Values estimated by a neural network for real and hypothetical materials:

Task: estimate the ML-r2SCAN+rVV10 result for amorphous Ge59As26Se15 (remark: a learned potential made the glass).
Answer: E-modulus 54 GPa

Q: What does ML-r2SCAN+rVV10 give for amorphous Hf90Ge10 oxynitride with 50% N (remark: a learned potential made the glass)?
A: The E-modulus is 161 GPa.

Q: What does ML-r2SCAN+rVV10 give for amorphous 85.7MgO·14.3Ta2O5 (remark: a learned potential made the glass)?
A: The E-modulus is 122 GPa.

Task: estimate the ML-r2SCAN+rVV10 result for amorphous B49Si30Al15Ca6 oxide (remark: a learned potential made the glass).
Answer: E-modulus 47.6 GPa

Q: What does ML-r2SCAN+rVV10 give for amorphous 41.8B2O3·42.6SiO2·15.6ZnO (remark: a learned potential made the glass)?
A: The E-modulus is 37.8 GPa.

Q: What does ML-r2SCAN+rVV10 give for amorphous Si8C48O11H33 (density 1.950 g/cm³) (remark: a learned potential made the glass)?
A: The E-modulus is 88 GPa.

Q: What does ML-r2SCAN+rVV10 give for amorphous 74SiO2·26GeO2 (remark: a learned potential made the glass)?
A: The E-modulus is 61 GPa.

Q: What does ML-r2SCAN+rVV10 give for amorphous 61GeO2·20TiO2·13SiO2·6WO3 (remark: a learned potential made the glass)?
A: The E-modulus is 48.4 GPa.

Q: What does ML-r²SCAN give for amorphous Co77Hf12Nb7Ta4 (remark: a learned potential made the glass; the modulus is about 15% above a fully relaxed glass's)?
A: The E-modulus is 150 GPa.

Q: What does ML-r2SCAN+rVV10 give for amorphous 88.7In2O3·11.3TiO2 (remark: a learned potential made the glass)?
A: The E-modulus is 109 GPa.

Task: estimate the ML-r2SCAN+rVV10 result for amorphous 65.8TeO2·26.6La2O3·7.6GeO2 (remark: a learned potential made the glass).
Answer: E-modulus 49.4 GPa

Q: What does ML-r2SCAN+rVV10 give for amorphous Si26Sb26Te39S9 (remark: a learned potential made the glass)?
A: The E-modulus is 22.9 GPa.